Estimates for ideal, clean interfaces

Compound	Theory	Remark	Interface separation energy [J/m²]
P-3m1 TiSe2(0001) on Pmmn Ag3Sn(100)	ML-r2SCAN+rVV10	-	0.73
YSi2(101) [I41/amd]/Ga(001) [Cmce] interface	ML-r2SCAN+rVV10	-	1.59
Pnma Sr2Si(100) on Pnma NdBO3(101)	ML-r2SCAN+rVV10	-	1.21
Dy(10-10) [P63/mmc]/Sr2ZnN2(001) [I4/mmm] interface	ML-r2SCAN+rVV10	this method failed a lab check: work of separation	1.71
RbCaF3(100) [Pm-3m]/BaTe(100) [Fm-3m] interface	ML-r2SCAN+rVV10	-	0.47
Ta3B2(100) [P4/mbm]/TiAl(001) [P4/mmm] interface	ML-r2SCAN+rVV10	-	5
RbAu(110) [Pm-3m]/HfO2(100) [P42/nmc] interface	ML-r2SCAN+rVV10	-	0.7
NbB(010) [Cmcm]/SnO2(101) [P42/mnm] interface	ML-r2SCAN+rVV10	this method failed a lab check: work of separation	4.19